Surrogate-model predictions

Compound, Functional, Work of separation per unit area [J/m2]
I4/mmm TiAl3(101) deposited on Pm-3m TbHg(100), ML-estimated r2SCAN+rVV10, 2.95